Surrogate-model predictions

estimated r2SCAN+rVV10 gives monoclinic CoGe(001) grown on cubic Au(100) a W_sep of 2.65 J m-2.

estimated r2SCAN+rVV10 predicts that Im-3m Ta(110) on P-3m1 Nd2O2Se(0001) (remark: this method failed a lab check: work of separation) has a W_sep of 1.95 J m-2.